Surrogate-model predictions

ML-predicted r2SCAN+rVV10 run on P-4m2 AlInP2(100) [zincblende (110)] on Fm-3m Mg2Ge(111) finished: work of separation = 0.9 J m⁻²
ML-predicted r2SCAN+rVV10 run on Fm-3m Pd(100)/Fd-3m TiW(100) [bcc (100)] stack finished: work of separation = 5.2 J m⁻²
ML-predicted r2SCAN+rVV10 run on P63/mmc Zr(10-11)/P-3m1 Sc2C(0001) stack finished: work of separation = 2.7 J m⁻²
ML-predicted r2SCAN+rVV10 run on P63/mmc NbSe2(0001)/Ima2 Sr2In2O5(100) stack (remark: this method failed a lab check: work of separation) finished: work of separation = 0.8 J m⁻²
ML-predicted r2SCAN+rVV10 run on Pm-3m MgPd(111)/Pmmn Cu3Al(100) stack finished: work of separation = 2.8 J m⁻²
ML-predicted r2SCAN+rVV10 run on Fm-3m Co2MnAl(110)/Cmm2 V2MoO8(010) stack (remark: this method failed a lab check: work of separation) finished: work of separation = 2.7 J m⁻²
ML-predicted r2SCAN+rVV10 run on Mo2C(111)–Zn(0001) interface (remark: this method has passed no lab check, and failed one on pairs that react) finished: work of separation = 2.6 J m⁻²
ML-predicted r2SCAN+rVV10 run on P63/mmc V2GaC(0001)/P41212 SiO2(101) stack (remark: this method failed a lab check: work of separation) finished: work of separation = 3.2 J m⁻²